Estimated by a model fitted to DFT

Ge (germanium), (Mg_Ge + O_Ge) complex | surrogate HSE06 (remark: shallow levels aren't counted) | ε(0/-) − Ev: 0.62 eV
α-quartz GeO2 in P3121, Ni on Ge's site next to Si on Ge's site | ML-estimated HSE06 | Eb (energy released on pairing) for n-type limit, EF = Ec: 0.14 eV
YOF in R-3m, Cd migration by the vacancy mechanism, rhombohedral, on Y's site, paired with a vacancy of Y, charge -4 | ML-predicted HSE06 | migration barrier: 2.69 eV
alpha-quartz silicon dioxide, (Ag_Si + Zn_Si) complex | ML-HSE06 | Eb (energy released on pairing) for neutral pair from neutral constituents: 1.94 eV
GaP (gallium(III) phosphide), (Cd_Ga + Si_P) complex | ML-predicted HSE06 | Eb (energy released on pairing) for Cd_Ga^- + Si_P^- + h⁺ → (Cd_Ga-Si_P)^-: 0 eV
HfZrO4 (HZO) in Pc, (W_Hf + v_Zr) complex, chemically ordered alloy | ML-predicted HSE06 (remark: shallow levels aren't counted) | ε(3-/4-) − Ev: 4.31 eV
diamond (carbon), (Be_C + F_i) complex | surrogate HSE06 (remark: shallow levels aren't counted) | ε(-/2-) − Ev: 3.34 eV
monoclinic hafnium dioxide in P21/c, (S_O + K_i) complex | surrogate HSE06 | Eb (energy released on pairing) for EF = Ev + Eg/2: 0.16 eV
CdTe (cadmium telluride), interstitial Mn diffusion, +2 charge state | ML-estimated HSE06 | migration barrier: 0.59 eV
Si (silicon), (Lu_Si + P_Si) complex | estimated HSE06 | Eb (energy released on pairing) for neutral pair from neutral constituents: 1.76 eV
GaN (gallium(III) nitride), (Si_Ga + Cr_i) complex | estimated HSE06 | Eb (energy released on pairing) for Si_Ga^+ + Cr_i^2+ → (Si_Ga-Cr_i)^3+: -0.96 eV
β-gallia, (P_O + v_Ga) complex | ML-predicted HSE06 | Eb (energy released on pairing) for P_O^3+ + v_Ga^- → (P_O-v_Ga)^2+: 6.4 eV